# Values estimated by a neural network for materials that may not exist (not simulated directly)

| formula | method | remark | mean bond length [Å] |
|---|---|---|---|
| amorphous Sb42Ge4S54 | ML-r²SCAN+rVV10 | a learned potential made the glass | 2.51 |
| amorphous Ni38Fe26Zr20W16 oxide | ML-r²SCAN+rVV10 | a learned potential made the glass | 2.03 |
| amorphous Ge₆Se₇₃Si₁₀Te₁₁ | ML-r²SCAN+rVV10 | a learned potential made the glass | 2.39 |
| amorphous Hf₀.₅₉Al₀.₄₁OxNy (N/(N+O) = 0.12) | ML-r²SCAN+rVV10 | a learned potential made the glass | 2.01 |
| amorphous Si52Te48 | ML-r²SCAN+rVV10 | a learned potential made the glass | 2.48 |
| amorphous Ge₃₀S₁₉Se₃₄Te₁₇ | ML-r²SCAN+rVV10 | a learned potential made the glass | 2.40 |
| amorphous Hf₀.₅Ti₀.₄₂Lu₀.₀₈O₁.₉₆ | ML-r²SCAN+rVV10 | a learned potential made the glass | 2.06 |
| amorphous Si58Zr42 oxide | ML-r²SCAN+rVV10 | a learned potential made the glass | 1.87 |
| amorphous Zr₀.₉₅Sc₀.₀₅OxNy (N/(N+O) = 0.5) | ML-r²SCAN+rVV10 | a learned potential made the glass | 2.16 |
| amorphous La₀.₇₉Al₀.₀₉In₀.₀₇Zn₀.₀₅O₁.₄₇₅ | ML-r²SCAN+rVV10 | a learned potential made the glass | 2.39 |
| amorphous Ca₆₈Cu₈Ti₂₄ | ML-DFT-r2SCAN | a learned potential made the glass | 3.54 |
| amorphous Co₇₆Fe₁₂Hf₁₂ | ML-DFT-r2SCAN | a learned potential made the glass | 2.60 |